{"formula": "crystalline Re on amorphous HfO2", "xc": "ML-DFT (r2SCAN)", "remark": "a learned potential made the glass; this method failed a lab check", "EWF [eV]": 4.3}
{"formula": "Nb3Be/amorphous zirconia, with 2 O/nm² at the interface", "xc": "ML-DFT (r2SCAN)", "remark": "a learned potential made the glass; this method failed a lab check", "EWF [eV]": 3.9}
{"formula": "largely disordered AuZr/amorphous hafnium oxide, with 7 O/nm² at the interface", "xc": "ML-DFT (r2SCAN)", "remark": "a learned potential made the glass; this method failed a lab check", "EWF [eV]": 3.9}
{"formula": "crystalline HfLu/amorphous alumina", "xc": "ML-DFT (r2SCAN)", "remark": "a learned potential made the glass; this method failed a lab check", "EWF [eV]": 3.4}
{"formula": "Tl3Ir on amorphous ZrO2", "xc": "ML-DFT (r2SCAN)", "remark": "a learned potential made the glass; this method failed a lab check", "EWF [eV]": 3.9}
{"formula": "BaCd/amorphous alumina", "xc": "ML-DFT (r2SCAN)", "remark": "a learned potential made the glass; this method failed a lab check", "EWF [eV]": 3.3}
{"formula": "crystalline WSiC2 on amorphous Al2O3", "xc": "ML-DFT (r2SCAN)", "remark": "a learned potential made the glass; this method failed a lab check", "EWF [eV]": 4.2}
{"formula": "largely disordered La3Mo/amorphous alumina, with 7 O/nm² at the interface", "xc": "ML-DFT (r2SCAN)", "remark": "a learned potential made the glass; this method failed a lab check", "EWF [eV]": 3.0}
{"formula": "Ru3Pd on amorphous ZrO2", "xc": "ML-DFT (r2SCAN)", "remark": "a learned potential made the glass; this method failed a lab check", "EWF [eV]": 4.5}
{"formula": "CoSn/amorphous hafnium oxide", "xc": "ML-DFT (r2SCAN)", "remark": "a learned potential made the glass; this method failed a lab check", "EWF [eV]": 4.4}
{"formula": "crystalline Ag3Ta/amorphous alumina", "xc": "ML-DFT (r2SCAN)", "remark": "a learned potential made the glass; this method failed a lab check", "EWF [eV]": 4.1}
{"formula": "crystalline lutetium/amorphous hafnium oxide", "xc": "ML-DFT (r2SCAN)", "remark": "a learned potential made the glass; this method failed a lab check", "EWF [eV]": 3.4}
{"formula": "Mo3Cd/amorphous silica", "xc": "ML-DFT (r2SCAN)", "remark": "a learned potential made the glass; this method failed a lab check", "EWF [eV]": 3.9}
{"formula": "crystalline Ti3VC4 on amorphous HfO2 with 4.5 O/nm² between them", "xc": "ML-DFT (r2SCAN)", "remark": "a learned potential made the glass; this method failed a lab check", "EWF [eV]": 3.7}
{"formula": "NbTc/amorphous zirconia, with 2 O/nm² at the interface", "xc": "ML-DFT (r2SCAN)", "remark": "a learned potential made the glass; this method failed a lab check", "EWF [eV]": 4.0}
{"formula": "Mo3Cr on amorphous HfSiO4", "xc": "ML-DFT (r2SCAN)", "remark": "a learned potential made the glass; this method failed a lab check", "EWF [eV]": 4.1}
{"formula": "CuPd/amorphous alumina", "xc": "ML-DFT (r2SCAN)", "remark": "a learned potential made the glass; this method failed a lab check", "EWF [eV]": 4.8}
{"formula": "PtHf on amorphous Al2O3", "xc": "ML-DFT (r2SCAN)", "remark": "a learned potential made the glass; this method failed a lab check", "EWF [eV]": 3.9}
{"formula": "largely disordered Hf3Ta/amorphous alumina", "xc": "ML-DFT (r2SCAN)", "remark": "a learned potential made the glass; this method failed a lab check", "EWF [eV]": 3.6}
{"formula": "MoRe/amorphous alumina", "xc": "ML-DFT (r2SCAN)", "remark": "a learned potential made the glass; this method failed a lab check", "EWF [eV]": 4.0}
{"formula": "Nb3Ti/amorphous alumina, with 7 O/nm² at the interface", "xc": "ML-DFT (r2SCAN)", "remark": "a learned potential made the glass; this method failed a lab check", "EWF [eV]": 4.1}
{"formula": "La3Ru/amorphous alumina, with 7 O/nm² at the interface", "xc": "ML-DFT (r2SCAN)", "remark": "a learned potential made the glass; this method failed a lab check", "EWF [eV]": 3.1}
{"formula": "Pt3V/amorphous zirconia", "xc": "ML-DFT (r2SCAN)", "remark": "a learned potential made the glass; this method failed a lab check", "EWF [eV]": 4.7}
{"formula": "crystalline rhodium/amorphous zirconia", "xc": "ML-DFT (r2SCAN)", "remark": "a learned potential made the glass; this method failed a lab check", "EWF [eV]": 4.9}
{"formula": "crystalline niobium carbide/amorphous silica", "xc": "ML-DFT (r2SCAN)", "remark": "a learned potential made the glass; this method failed a lab check", "EWF [eV]": 4.1}
{"formula": "AuCa/amorphous zirconia", "xc": "ML-DFT (r2SCAN)", "remark": "a learned potential made the glass; this method failed a lab check", "EWF [eV]": 3.6}
{"formula": "V3Ni/amorphous alumina", "xc": "ML-DFT (r2SCAN)", "remark": "a learned potential made the glass; this method failed a lab check", "EWF [eV]": 4.0}
{"formula": "crystalline Hf3MoC4/amorphous zirconia, with 4.5 O/nm² at the interface", "xc": "ML-DFT (r2SCAN)", "remark": "a learned potential made the glass; this method failed a lab check", "EWF [eV]": 3.6}
{"formula": "Ti3Zr/amorphous zirconia, with 7 O/nm² at the interface", "xc": "ML-DFT (r2SCAN)", "remark": "a learned potential made the glass; this method failed a lab check", "EWF [eV]": 3.6}
{"formula": "Mn3Hf/amorphous zirconia", "xc": "ML-DFT (r2SCAN)", "remark": "a learned potential made the glass; this method failed a lab check", "EWF [eV]": 3.9}
{"formula": "PtSi3/amorphous silica", "xc": "ML-DFT (r2SCAN)", "remark": "a learned potential made the glass; this method failed a lab check", "EWF [eV]": 4.2}
{"formula": "crystalline LaTaC2/amorphous zirconia", "xc": "ML-DFT (r2SCAN)", "remark": "a learned potential made the glass; this method failed a lab check", "EWF [eV]": 3.9}